Estimates for ideal, clean interfaces

Within estimated r2SCAN+rVV10, cubic TiIr3(100)/orthorhombic BiInO3(110) (remark: this method failed a lab check: work of separation) is found to have a work per unit area to separate the interface into two free surfaces of 1.7 J m-2.
Within estimated r2SCAN+rVV10, cubic Al(100)/cubic NbRuSb(110) (remark: this method failed a lab check: work of separation) is found to have a work per unit area to separate the interface into two free surfaces of 2.65 J m-2.
tetragonal La2BiO2(101)/tetragonal InGaAs2(100) [zincblende (110)] was studied in estimated r2SCAN+rVV10 (remark: this method failed a lab check: work of separation), where its work per unit area to separate the interface into two free surfaces equals 0.81 J m-2.
rhombohedral Bi(0001)/rhombohedral La2GeI2(0001) was studied in estimated r2SCAN+rVV10 (remark: this method failed a lab check: work of separation), where its work per unit area to separate the interface into two free surfaces equals 0.29 J m-2.
tetragonal NbPd3(001)/tetragonal YSi2(001) was studied in estimated r2SCAN+rVV10, where its work per unit area to separate the interface into two free surfaces equals 4.96 J m-2.
Within estimated r2SCAN+rVV10, tetragonal HgI2(001)/tetragonal SnO2(100) is found to have a work per unit area to separate the interface into two free surfaces of 0.24 J m-2.
CuZn(110) on BaO-ended BaTiO3(001) (cubic perovskite structure) was studied in estimated r2SCAN+rVV10 (remark: this method failed a lab check: a work of adhesion's change between two substrates), where its reversible work per unit area to separate the interface into two free surfaces equals 0.67 J m-2.
Within estimated r2SCAN+rVV10, hexagonal Lu(10-11)/hexagonal ZnO(10-10) (remark: this method failed a lab check: work of separation) is found to have a work per unit area to separate the interface into two free surfaces of 3.18 J m-2.